Approximate values: calculated results with some random noise added.

Result for a nearest-neighbor C_O–In_Ga pair in monoclinic gallia (remark: the host may rearrange around C_O–In_Ga(+2)), approximate DFT-HSE06 level, ε(+2/0) − Ev: about 2.40 eV.
System: a nearest-neighbor Fe_Ga–N_O pair in beta-gallia; functional: approximate PBE0; ε(+1/0) − Ev: 2.64 eV.
Next is a nearest-neighbor Al_Hf–Y_Hf pair in hafnium dioxide (Pca21) (remark: the host may rearrange around Al_Hf–Y_Hf(+2); the host may rearrange around Al_Hf–Y_Hf(+1)), where approximate DFT-HSE06 puts the ε(+2/+1) − Ev at 0.48 eV.
Note that the approximate DFT-HSE06 ε(−2/−3) − Ev for a nearest-neighbor C_Al–N_O pair in α-aluminium oxide is 7.3 eV.
The approximate DFT-HSE06 data give the ε(−1/−2) − Ev for Fe on Al's site in alpha-Al2O3 (R-3c) as about 7.6 eV.
Checked the approximate PBE0 ε(+2/0) − Ev for a nearest-neighbor S_O–S_O pair in zinc(II) oxide and got about 1.06 eV.
For a nearest-neighbor Ga_Mg–Vac_O pair in magnesia, we find the approximate DFT-r2SCAN acceptor ionization energy (0/−1) to be 4.8 eV.
Applied to a nearest-neighbor F_O–Y_Al pair in alpha-aluminium oxide (remark: some electrons of F_O–Y_Al(-2) may be the host's own), approximate PBE0 gives the ε(−1/−2) − Ev as 7.65 eV.
In the approximate DFT-r2SCAN description of a nearest-neighbor C_O–N_O pair in ferroelectric orthorhombic hafnium dioxide, the ε(+1/0) − Ev is about 2.7 eV.
For a nearest-neighbor Al_Ge–N_O pair in α-quartz germanium oxide (P3121), the ε(+1/0) − Ev at the approximate DFT-r2SCAN level of theory is 0.77 eV.
